Estimated by a model fitted to DFT

monoclinic HfO2, 1NN complex of one Ti atom in place of a host Hf atom with the Ta_Hf substitutional defect by surrogate HSE06 => pair binding energy at total charge -3 -0.31 eV
monoclinic ZrO2, N on O's site next to a vacancy of Zr by surrogate HSE06 => complex binding energy with E_F at mid-gap 0.99 eV